Lu2O5Zn2 (Pc) by ML-r²SCAN, quasi-harmonic to first order → r2SCAN-calculated average linear thermal expansivity at T = 300 K 5.4 ppm/°C
O6Sc2TiZr (P-1) by ML-r²SCAN+U → average linear thermal expansion coefficient at 300 K 7.0 ppm/°C